ML-r²SCAN gives CrMn on amorphous HfO2 with 7 O/nm² between them (remark: a learned potential made the glass) an unrelaxed W_sep of 2.9 J/m2.
ML-r²SCAN predicts that an Y₂In contact to GaN(0001̄) has an interface energy per unit area of -0.3 J/m2.
ML-r²SCAN+rVV10 with HSE06 band edges predicts that a film of Ba₃MgNb₂O₉(101̄2) (P3̄m1) on PbS(110) (Fm3̄m) has a valence-band edge of the film above that of the substrate of -2.8 eV.
ML-r²SCAN gives NbCrN on AlN(000-1) an interface energy per unit area of 0.9 J/m2.
ML-r²SCAN+rVV10 predicts that Na₆Ge₂Se₇ (space group C2/c) has an effective mass of holes of 2.0 m_0.
ML-r²SCAN gives Ce₄IrGe (space group C2/c) a predicted bandgap energy of 0.0 eV.
ML-HSE gives zirconium at the yttrium position in YAgMgF₆ (space group P4₂nm) (remark: further charges may be stable) a (+/0) CTL above the VBM of 4.2 eV.
ML-r²SCAN gives Rb₃Pu(PO₄)₂ (space group C2/m) an electronic contribution to the dielectric constant of 2.9.
ML-r²SCAN+rVV10 with HSE06 band edges gives Fm-3m TmN(100) on P4mm BaTiO3(110), fit 2 (remark: 4f levels left out) a valence-band edge of the film above that of the substrate of 2.8 eV.
ML-r²SCAN+rVV10 gives Li(110) on Al2O3(11−20) (corundum structure) (remark: this method failed a lab check) a work of separation of 1.5 J/m2.
ML-r²SCAN+rVV10 with HSE06 band edges predicts that a film of Sb₂TeSe₂(0001) (R3m) on LiI(110) (Fm3̄m), fit 2 has a valence-band edge of the film above that of the substrate of 1.2 eV.
ML-r²SCAN+U+rVV10 predicts that a FeAsO₃(101̄1) slab (space group R3̄) has an ionization potential of 6.1 eV.